Rough figures, taken from calculations and perturbed at random

β-Si3N4 (P63/m), Al on Si's site next to Si on N's site by approximate HSE06 → binding energy Eb for (Al_Si-Si_N)²⁻ formed from Al_Si⁻ + Si_N⁻ (> 0 is attractive) -0.71 eV
zinc-blende ZnS (F-43m), vacancy of S next to a vacancy of Zn by approximate HSE06 → binding energy Eb for (V_S-V_Zn)²⁻ formed from V_S⁰ + V_Zn²⁻ (> 0 is attractive) 1.29 eV